formula; symmetry; method; result
Y3Zn3Se; Fd-3m; ML-r²SCAN+rVV10; N(EF) 0.61 per eV per atom
Ge3AsO6; P21/m; ML-r²SCAN+rVV10; elastic constant C66 18.2 GPa